Approximate values from a learned model for possibly hypothetical materials

TiCu2O4 [P-1], Cu-site Mg (Mg(Cu)) / ML-HSE06 (remark: further charges may be stable) / E(+1/0) - E_VBM: 1.8 eV
Ta0.63Ge0.31Nb0.04Ti0.02O2.335 glass / ML-r2SCAN with HSE06's shift (remark: a learned potential made the glass; this method failed a lab check) / predicted band gap energy by the Tauc method: 4.8 eV
Al2Si6Ge3MoO24 [P1] / ML-r2SCAN / clamped-ion dielectric permittivity ε(∞): 2.9
Er2Pt/ZnO(10-10) Schottky contact / ML-r2SCAN with HSE06 band edges (remark: this method failed a lab check; 4f levels left out) / Schottky barrier Φn: -0.3 eV